formula, symmetry, functional, index of refraction at 589 nm
BaNa2Al2CdF12, P-1, ML-r²SCAN shifted to the HSE06 gap, 1.45